Estimated by a model fitted to DFT

zinc-blende ZnSe (space group F-43m), Sb_Zn-Cu_i complex / surrogate HSE06 (remark: shallow levels aren't counted) / transition level for +1/0 relative to the VBM: 1.54 eV